Machine-learning estimates, not calculations

Task: estimate the estimated HSE06 result for a complex of manganese at an interstitial site and beryllium on the hafnium site in hafnium silicate [#141].
Answer: complex binding energy ((Be_Hf-Mn_i)²⁻ formed from Be_Hf²⁻ + Mn_i⁰, positive means attraction) 1.11 eV

Task: estimate the ML-predicted HSE06 result for a complex of beryllium at an interstitial site and beryllium at an interstitial site in magnesium oxide.
Answer: complex binding energy (neutral defects, positive means attraction) 0.91 eV

Task: estimate the ML-HSE06 result for a complex of nitrogen at an interstitial site and zinc on the zirconium site in HZO [#7] (ordered alloy structure).
Answer: complex binding energy (Fermi energy at the conduction band edge, positive means attraction) -0.15 eV

Task: estimate the ML-estimated HSE06 result for a complex of lutetium on the gallium site and calcium on the gallium site in gallium nitride.
Answer: complex binding energy ((Ca_Ga-Lu_Ga)⁻ formed from Ca_Ga⁻ + Lu_Ga⁰, positive means attraction) -0.05 eV

Q: What does surrogate HSE06 give for a complex of interstitial silicon and carbon at an interstitial site in silicon?
A: The complex binding energy ((C_i-Si_i)⁰ formed from C_i⁰ + Si_i⁰, positive means attraction) is 3.27 eV.

Q: What does ML-HSE06 give for a complex of manganese at an interstitial site and interstitial gallium in monoclinic gallium oxide?
A: The complex binding energy ((Ga_i-Mn_i)⁵⁺ formed from Ga_i³⁺ + Mn_i²⁺, positive means attraction) is -1.46 eV.

Task: estimate the ML-predicted HSE06 result for a complex of chlorine at an interstitial site and oxygen on the nitrogen site in aluminum nitride.
Answer: complex binding energy ((O_N-Cl_i)⁰ formed from O_N⁺ + Cl_i⁻, positive means attraction) 1.76 eV

Task: estimate the ML-HSE06 result for a complex of zirconium on the zinc site and beryllium on the zinc site in zinc selenide.
Answer: complex binding energy ((Be_Zn-Zr_Zn)²⁺ formed from Be_Zn⁰ + Zr_Zn²⁺, positive means attraction) 0.12 eV

Task: estimate the ML-estimated HSE06 result for a complex of nitrogen on the sulfur site and arsenic on the molybdenum site in 2H-molybdenum disulfide [#194].
Answer: complex binding energy (Fermi energy at the valence band edge, positive means attraction) 0.65 eV

Task: estimate the ML-HSE06 result for interstitial Cu next to interstitial Mn in monoclinic HfO2 [P21/c].
Answer: complex binding energy ((Cu_i-Mn_i)³⁺ formed from Cu_i⁺ + Mn_i²⁺, positive means attraction) -0.03 eV

Q: What does ML-HSE06 give for a complex of calcium on the tin site and beryllium on the tin site in tetragonal rutile tin dioxide?
A: The complex binding energy (Fermi energy at the valence band edge, positive means attraction) is 1.34 eV.

Task: estimate the ML-HSE06 result for B on Al's site next to Se on As's site in zinc-blende AlAs [F-43m].
Answer: complex binding energy (Fermi energy at mid-gap, positive means attraction) -0.12 eV